Machine-learning estimates, not calculations

| Crystal | Symmetry | Case | Method | Result |
|---|---|---|---|---|
| SrTiO3 | I4/mcm | H migration by the interstitial mechanism, tetragonal, charge -1 | ML-predicted r2SCAN | migration barrier 1.08 eV |
| ZnTe | - | vacancy-mediated S_Te (V_Te partner) carrying total charge 0, zinc-blende | ML-r2SCAN | rate-limiting migration barrier 1.95 eV |
| wurtzite AlN | - | +1 state of interstitially diffusing B | surrogate r2SCAN | diffusion barrier 1.15 eV |
| SiC | P63mc | Cr migration by the interstitial mechanism, 4H, charge +2 | ML-r2SCAN | migration barrier 3.12 eV |